Machine-learned estimates follow: all values approximate what the named method would give, and none is a calculation or measurement. Some random noise has been added.

Question: For As on O's site next to H on O's site in β-Ga2O3 (C2/m), what is the association energy (positive means attraction) for neutral pair from neutral constituents in surrogate HSE06? Answer: 0.1 eV.
Turning to interstitial vanadium complexed with gallium-site rhenium in indium gallium zinc oxide (InGaZnO4) (P2/m, modeled as an ordered alloy), the surrogate HSE06 complex binding energy (positive means attraction) for neutral defects amounts to 1.3 eV.
For the Sb-Ga pair (SbBe–GaBe) in wurtzite beryllium oxide, the binding energy for neutral defects (energy released on pairing) expected from surrogate HSE06 is 1.1 eV.
Applied to C on Al's site next to Ge on Al's site in theta-Al2O3 (C2/m), surrogate HSE06 gives the binding energy (positive if they attract) (between neutral defects) as 0.76 eV.
The short answer is that the surrogate HSE06 binding energy Eb (neutral defects, positive = bound) for a nitrogen interstitial defect neighboring gold substituting for tungsten (N_i–Au_W) in 2H-WS2 (P6_3/mmc, no. 194) is about 1.35 eV.
Surrogate HSE06 predicts the pair binding energy (energy released on pairing) for neutral defects for interstitial F next to interstitial H in 2H-WSe2 (P63/mmc) to be about 1.37 eV.
For an adsorbed B atom next to one Li atom adsorbed on the sheet in ML WSe₂, the neutral-state binding energy expected from surrogate HSE06 is 2.0 eV.
